Estimates from a network trained on simulations for materials that may not exist (not calculations).

| formula | symmetry | theory | conduction-band effective mass [mₑ] |
|---|---|---|---|
| Ba2Ga3InO8 | P-4m2, tetragonal | ML-r2SCAN | 0.4 |
| As3RbSe3 | P63/m, hexagonal | ML-r2SCAN | 0.5 |
| CuMgCoO4 | Imma | ML-r2SCAN+U | 1.8 |
| CaHfO6Y2 | R3, rhombohedral | ML-r2SCAN | 0.6 |
| CCl2Pr2 | R-3m, rhombohedral | ML-r2SCAN+rVV10 | 0.5 |
| Sr2YTaO6 | Pn-3 | ML-r2SCAN | 0.8 |
| CaCo2F6 | Cmmm | ML-r2SCAN+U | 27 |
| LiTl2AsBr6 | R-3 | ML-r2SCAN+rVV10 | 0.6 |
| KWTaO6 | Ima2 | ML-r2SCAN | 2.5 |
| C8H14N4O6P2 | Cc, monoclinic | ML-r2SCAN+rVV10 | 6 |
| BaCoCu2S3Se | P1, triclinic | ML-r2SCAN | 3 |
| MgZnCu2As4O14 | Pna21 | ML-r2SCAN | 12 |
| AuLa4NaO8 | Cmmm, orthorhombic | ML-r2SCAN | 1.3 |
| CsCuNaP2 | Cmcm, orthorhombic | ML-r2SCAN+rVV10 | 0.6 |
| Cs2HfMgSe4 | P2/m, monoclinic | ML-r2SCAN+rVV10 | 0.5 |
| Ba3MgO9Pu2 | P-3m1, trigonal | ML-r2SCAN | 30 |
| Al2GeMgP4 | Pc, monoclinic | ML-r2SCAN | 0.5 |
| CsBiSiS4 | P21/m | ML-r2SCAN+rVV10 | 0.6 |
| Al5Na3Ni2S10 | P21, monoclinic | ML-r2SCAN, without spin-orbit coupling, over all directions | 13 |
| Na2CdTiF8 | Cmmm | ML-r2SCAN | 24 |
| BaCe2CoS5 | I4/mcm, tetragonal | ML-r2SCAN | 4 |
| CrNi2O5 | I41/amd, tetragonal | ML-r2SCAN+U | 2.5 |
| P3Sr3Y | P21/m, monoclinic | ML-r2SCAN+rVV10 | 0.5 |
| SrHgGeS4 | Ama2 | ML-r2SCAN+rVV10 | 0.5 |
| Li8Mn3Ge4O15 | P1 | ML-r2SCAN+U+rVV10 | 0.5 |
| C11H11ClO2 | P-1, triclinic | ML-r2SCAN+rVV10 | 7 |
| H6K2LiN3 | P42/m, tetragonal | ML-r2SCAN | 0.5 |
| S3Sb2 | P-62c, hexagonal | ML-r2SCAN+rVV10, without spin-orbit coupling, over all directions | 0.5 |
| Cd2O6PaSc | R3, rhombohedral | ML-r2SCAN | 0.6 |
| C18H12Mo2MgO4 | C2/m, monoclinic | ML-r2SCAN+rVV10 | 7 |
| Ba4AsPCl2 | P2/m | ML-r2SCAN+rVV10 | 0.5 |
| Ba6HfSe8 | Fm-3m | ML-r2SCAN+rVV10 | 0.7 |